At the ML-r2SCAN+rVV10 level, AgAlCdTe3 [Cm, no. 8] (at a temperature of 300 K) shows a heat capacity weighted anharmonic linewidth percent of frequency of 3.34. According to ML-r2SCAN, KTlSe3 [P21/c] (at 300 K) has a heat capacity weighted anharmonic linewidth percent of frequency of 6.73. According to ML-r2SCAN+U, HfO2Se2Zr [Amm2, no. 38] (at a temperature of 300 K) has a heat capacity weighted anharmonic linewidth percent of frequency of 1.74. At the ML-r2SCAN+rVV10 level, InS [R3m, no. 160] (at a temperature of 300 K) shows a heat capacity weighted anharmonic linewidth percent of frequency of 0.88. At the ML-r2SCAN level, ordered Mg0.5Cd0.5Se [Cm, no. 8] (at a temperature of 300 K) shows a heat capacity weighted anharmonic linewidth percent of frequency of 1.46. At the ML-r2SCAN level, Ca3O4Zn [P-1, no. 2] (at a temperature of 300 K) shows a heat capacity weighted anharmonic linewidth percent of frequency of 3.72. According to ML-r2SCAN, LiS2Y [Fm-3m, no. 225] (at a temperature of 300 K) has a heat capacity weighted anharmonic linewidth percent of frequency of 5.42. According to ML-r2SCAN, TiSn3Ge4O12 [R-3] (at 300 K) has a heat capacity weighted anharmonic linewidth percent of frequency of 2.50. At the ML-r2SCAN+rVV10 level, ordered Sn0.5Si0.5Te [Cm, no. 8] (at a temperature of 300 K) shows a heat capacity weighted anharmonic linewidth percent of frequency of 2.50. According to ML-r2SCAN, B4GaNa3O9 [P2_1/m, no. 11] (at a temperature of 300 K) has a heat capacity weighted anharmonic linewidth percent of frequency of 2.30. According to ML-r2SCAN+rVV10, NbO3Tl [P-3, no. 147] (at a temperature of 300 K) has a heat capacity weighted anharmonic linewidth percent of frequency of 4.97. According to ML-r2SCAN, Li8O3Se3Sn [R-3, no. 148] (at a temperature of 300 K) has a heat capacity weighted anharmonic linewidth percent of frequency of 6.07. At the ML-r2SCAN level, AlGaS4Zn [I-4, no. 82] (at a temperature of 300 K) shows a heat capacity weighted anharmonic linewidth percent of frequency of 0.96. According to ML-r2SCAN, Ga4In2O9 [P-3c1, no. 165] (at a temperature of 300 K) has a heat capacity weighted anharmonic linewidth percent of frequency of 2.45. At the ML-r2SCAN+rVV10 level, Bi8ScTe24Y7 [P1, no. 1] (at a temperature of 300 K) shows a heat capacity weighted anharmonic linewidth percent of frequency of 2.55. At the ML-r2SCAN level, BiCa2InO6 [P2_1/c, no. 14] (at a temperature of 300 K) shows a heat capacity weighted anharmonic linewidth percent of frequency of 3.80. According to ML-r2SCAN, Zr3Mo(PO4)6 [R3] (at 300 K) has a heat capacity weighted anharmonic linewidth percent of frequency of 6.00. At the ML-r2SCAN level, Ca2As3P7O7 [P-62m] (at 300 K) shows a heat capacity weighted anharmonic linewidth percent of frequency of 4.27. According to ML-r2SCAN, AlNi2SbTi2 [I-42d, no. 122] (at a temperature of 300 K) has a heat capacity weighted anharmonic linewidth percent of frequency of 0.49. At the ML-r2SCAN level, In8O27Pb6SrZr [P2, no. 3] (at a temperature of 300 K) shows a heat capacity weighted anharmonic linewidth percent of frequency of 2.77. At the ML-r2SCAN level, Ag3Cr3Fe3O10 [P-31m, no. 162] (at a temperature of 300 K) shows a heat capacity weighted anharmonic linewidth percent of frequency of 1.42. According to ML-r2SCAN+rVV10, Cd2CuMgSe4 [I-4, no. 82] (at a temperature of 300 K) has a heat capacity weighted anharmonic linewidth percent of frequency of 1.95. At the ML-r2SCAN level, P2SiZn [I-42d, no. 122] (at a temperature of 300 K) shows a heat capacity weighted anharmonic linewidth percent of frequency of 0.70. According to ML-r2SCAN, Be3Cd3K2Ni2O10 [P-1, no. 2] (at a temperature of 300 K) has a heat capacity weighted anharmonic linewidth percent of frequency of 2.97. At the ML-r2SCAN+U level, CaNiO6Ru [C2, no. 5] (at a temperature of 300 K) shows a heat capacity weighted anharmonic linewidth percent of frequency of 2.11. According to ML-r2SCAN, Au4Sn4Th3 [I-42m, no. 121] (at a temperature of 300 K) has a heat capacity weighted anharmonic linewidth percent of frequency of 1.45. At the ML-r2SCAN level, CuO2Sn [Pmna, no. 53] (at a temperature of 300 K) shows a heat capacity weighted anharmonic linewidth percent of frequency of 2.16. According to ML-r2SCAN, K7LiGa8O16 [P21/c] (at 300 K) has a heat capacity weighted anharmonic linewidth percent of frequency of 5.17. At the ML-r2SCAN level, O4PtSr2 [I4_1/acd, no. 142] (at a temperature of 300 K) shows a heat capacity weighted anharmonic linewidth percent of frequency of 3.20. At the ML-r2SCAN level, AuCuO4Zr2 [P-6m2, no. 187] (at a temperature of 300 K) shows a heat capacity weighted anharmonic linewidth percent of frequency of 2.04. At the ML-r2SCAN+U level, Cl16Mn7Pd [Fd-3m, no. 227] (at a temperature of 300 K) shows a heat capacity weighted anharmonic linewidth percent of frequency of 4.04. According to ML-r2SCAN, Cs2AgNbS4 [Fddd] (at 300 K) has a heat capacity weighted anharmonic linewidth percent of frequency of 6.07.